Approximate values from a learned model for known or invented materials.

We ran ML-HSE06+SOC on InAs/Ga0.75Al0.25P on InAs(001) (remark: this method failed a lab check) and found that its conduction band offset of Ga<sub>0.75</sub>Al<sub>0.25</sub>P with respect to InAs is 0.4 eV.
We ran ML-r2SCAN+rVV10 on BaAg<sub>2</sub>SnSe<sub>4</sub> in P1 (temperature: 300) and found that its isotope-pure κ<sub>ph</sub> at room temperature, averaged over directions (BTE, r2SCAN) is 0.5 W m-1 K-1.
We ran ML-r2SCAN on K<sub>2</sub>NpHfN<sub>4</sub> in P2/m and found that its hole effective mass is 2.2 m₀.
When a neutral vacancy on the S sublattice in CuInS<sub>2</sub> in P3m1 (S-rich) is calculated with ML-r2SCAN+D4, the energy of formation is 1.8 eV.
When Zr<sub>3</sub>TiPd<sub>4</sub>O<sub>12</sub> in R3m is calculated with ML-HSE06, the high-frequency dielectric constant ε<sub>∞</sub> is 6.1.
When Ba2Sn(OH)6 in P21/c is calculated with ML-r2SCAN+U (remark: without LO-TO splitting), the maximum zone-center phonon frequency (no LO-TO splitting) is 3775 cm-1.
When a SrHfO<sub>3</sub>/Ba<sub>0.5</sub>Ca<sub>0.5</sub>Zr<sub>0.25</sub>Hf<sub>0.75</sub>O<sub>3</sub> heterostructure (substrate: SrHfO<sub>3</sub>(001)) is calculated with an ML model of a dielectric-dependent hybrid+SOC (remark: this method failed a lab check), the conduction band offset of Ba<sub>0.5</sub>Ca<sub>0.5</sub>Zr<sub>0.25</sub>Hf<sub>0.75</sub>O<sub>3</sub> with respect to SrHfO<sub>3</sub> is -0.5 eV.
When a Sn(110) contact on BaSnO<sub>3</sub>(100) is calculated with ML-r2SCAN+rVV10 with HSE06 band edges (remark: this method failed a lab check), the n-type Schottky barrier height is -0.3 eV.